ML-r2SCAN+rVV10 with HSE06 band edges predicts that Zn(0001) in contact with corundum-structured Al₂O₃(0001) has an electron barrier of 4.88 eV.